These calculated values have been blurred a little, so none is exact

We ran approximate HSE06 on the 1NN complex of Ca occupying one Hf site with a single Al atom replacing Hf in monoclinic HfO2 (remark: the host may rearrange around Al_Hf–Ca_Hf(0); the host may rearrange around Ca_Hf(0)) and found that its binding energy (positive if they attract) (between neutral defects) is 1.12 eV.